ML-r2SCAN+rVV10 gives a Dy (10$\bar{1}$0)/Ba$_{2}$MgWO$_{6}$ (111) junction (remark: this method failed a lab check) a separation work of 1.9 J/m^2.